In place of calculations or measurements, all entries below give a machine-learned model's estimate of what the named method would yield. Some random noise has been added.

Surrogate r2SCAN meta-GGA segregation energy per dopant atom for Sb on a host lattice site at the junction of RuO₂ (rutile type) and SiGe (100) (remark: an idealized interface): about -1.2 eV.
The surrogate r2SCAN meta-GGA result for the best-site segregation energy (interface minus semiconductor interior) of an interstitial Au atom at the interface of Si (100) with an overlayer of WGe₂ (MoSi2 type) (remark: an idealized interface) is -2.2 eV.
Checked the surrogate HSE06 hybrid DFT binding energy (positive if they attract) (between neutral defects) for Au on Ge's site next to interstitial C in zinc-blende SiGe (F-43m, an ordered alloy) and got 1.5 eV.
If you need the pairing energy (> 0 is attractive) for neutral defects for a Ta_i-Mn_B pair in zinc-blende BAs, surrogate HSE06 hybrid DFT gives about 1.3 eV.
If you need the incremental binding energy (separate cluster and interstitial minus the combined complex, all neutral) for diamond cubic silicon (Fd$\bar{3}$m) containing an interstitial O atom attached to a vacancy with two Be on neighbouring lattice sites, surrogate HSE06 hybrid DFT gives about 2.76 eV.
Based on surrogate r2SCAN meta-GGA, the segregation energy (dopant energy at the best interface site minus that inside the semiconductor) for a single Fe interstitial at the plane of contact between GdSi and SiGe (110) (remark: an idealized interface) is estimated at about -3.4 eV.
The interfacial segregation energy for interstitial Ti sitting between the Rh₂Si film and the Si (110) surface (remark: an idealized interface), according to surrogate r2SCAN meta-GGA, is about -1.89 eV.
The surrogate r2SCAN meta-GGA prediction for the solute segregation energy (energy with the dopant at its preferred interface site less that with it in the semiconductor) of the TiPt₃/Si (100) interface with one Fe atom in an interstitial position (remark: an idealized interface) is about -1.1 eV.
